Estimates from a network trained on simulations for known or invented materials (not first-principles results):

When melt-quenched amorphous Hf0.66Al0.23Zr0.07Si0.04O0.514N0.914 is calculated with ML-r2SCAN+rVV10 (remark: a learned potential made the glass), the Young's modulus (Y) is 170 GPa.
We ran ML-r2SCAN+rVV10 on melt-quenched amorphous Si0.58B0.42O0.551N0.826 (remark: a learned potential made the glass) and found that its Young's modulus (Y) is 139 GPa.
We ran ML-r2SCAN+rVV10 on melt-quenched amorphous 60.1HfO2-27.3La2O3-12.6Y2O3 (mol%) (remark: a learned potential made the glass) and found that its Young's modulus (Y) is 107 GPa.
When melt-quenched amorphous Sb39Te58Se3 is calculated with ML-r2SCAN+rVV10 (remark: a learned potential made the glass), the Young's modulus (Y) is 20.6 GPa.